Ga₄PbS₇ in Pc, Ga-on-Pb antisite defect, in the growth limit that most favours this defect
functional: ML-r²SCAN with HSE06 band edges
remark: further charges may be stable
formation energy with Fermi level in mid gap: 1.18 eV